1. Ba$_3$Ce$_2$UN$_6$ [C2/m, #12]: ML-DFT-r2SCAN reflectivity for light of wavelength 633 nm 24 %
2. La2CaRh3Bi4 [P-4m2]: ML-r²SCAN+rVV10 reflectivity for light of wavelength 633 nm 45 %